Rough figures, taken from calculations and perturbed at random.

When a carbon–carbon defect pair (C_O–C_O) in o-HfO2 (Pca2_1) (remark: a level of C_O–C_O may be missing) is treated with approximate HSE06, the binding energy (positive if they attract) (between neutral defects) is 5.1 eV.
The approximate HSE06 prediction for the binding energy (positive if they attract) (between neutral defects) of an aluminum–hydrogen defect pair (Al_In–H_i) in bixbyite In2O3 is 0.6 eV.
The approximate HSE06 binding energy (positive if they attract) (between neutral defects) for a phosphorus–phosphorus defect pair (P_Si–P_Si) in diamond cubic Si (Fd-3m) is -0.4 eV.
Turning to a carbon–lithium defect pair (C_Ga–Li_Ga) in wurtzite GaN, the approximate HSE06 binding energy (positive if they attract) (between neutral defects) amounts to about 4.20 eV.
As for a boron–oxygen defect pair (B_Si–O_C) in 4H-CSi (P6_3mc), the binding energy (positive if they attract) (between neutral defects) with approximate HSE06 comes out at about 3.57 eV.
The table lists the approximate HSE06 binding energy (positive if they attract) (between neutral defects) for Ga on Zr's site next to Nb on Zr's site in monoclinic ZrO2 (P21/c) as about 3.4 eV.
If you need the binding energy (positive if they attract) (between neutral defects) for a lithium–lithium defect pair (Li_Ga–Li_i) in hexagonal GaN, approximate HSE06 gives 3.31 eV.
We consider a phosphorus–oxygen defect pair (P_Si–O_i) in β-N4Si3 (P6_3/m), for which the approximate HSE06 binding energy (positive if they attract) (between neutral defects) is about 3.1 eV.
Turning to an arsenic–carbon defect pair (As_Si–C_i) in diamond cubic Si, the approximate HSE06 binding energy (positive if they attract) (between neutral defects) amounts to about 0.85 eV.
If approximate HSE06 is used for a carbon–vacancy defect pair (C_Si–V_Si) in β-CSi (remark: C_Si–v_Si can rearrange into a lower defect; v_Si can rearrange into a lower defect), the resulting binding energy (positive if they attract) (between neutral defects) is about 0.3 eV.
We consider a phosphorus–vacancy defect pair (P_Te–V_Te) in zinc-blende CdTe, for which the approximate HSE06 binding energy (positive if they attract) (between neutral defects) is about 1.90 eV.
